HfCo3Ge2 (space group C2/m), (100) surface by ML-RPBE => RPBE-calculated hydrogen adsorption energy ΔE_H* -0.79 eV
ScCu3As2O9 (space group Imm2), (011) surface by ML-r²SCAN => energy of adsorption of H2O (r²SCAN meta-GGA) -1.20 eV
Ag7BeCr(001) surface (space group Cm, #8) by ML-RPBE => ΔE_ads(OH) at the RPBE level -0.22 eV
LaZnAg12O16(10-10) surface (space group P63/mmc, #194) by an ML model of the study of adsorption in HSE06 (starting from r2SCAN's structures) => ΔE_O* (HSE06) 3.09 eV